formula, method, volumetric mass density [g/cm^3]
amorphous Ti41Ta32Y27 oxide, an ML model of a learned potential, 5.66